LaAlO3/BiScO3 on AgTaO3(001) was studied in an ML model of a dielectric-dependent hybrid + spin-orbit coupling (remark: this method failed a lab check), where its valence band offset Ev(first layer) − Ev(second layer) equals -0.91 eV.
Within an ML model of a dielectric-dependent hybrid + spin-orbit coupling, a LaAl0.75Sc0.25O3/LaGaO3 heterostructure, pseudomorphic on NaTaO3(001) (remark: this method failed a lab check) is found to have a valence band offset Ev(first layer) − Ev(second layer) of 0.07 eV.
Within an ML model of a dielectric-dependent hybrid + spin-orbit coupling, a SrTi0.75Ge0.25O3/BaTiO3 heterostructure, pseudomorphic on CaHf0.75Ge0.25O3(001) (remark: this method failed a lab check) is found to have a valence band offset Ev(first layer) − Ev(second layer) of -0.16 eV.
NaSbO3/SrZrO3 on AgNbO3(001) was studied in an ML model of a dielectric-dependent hybrid + spin-orbit coupling (remark: this method failed a lab check), where its valence band offset Ev(first layer) − Ev(second layer) equals -0.37 eV.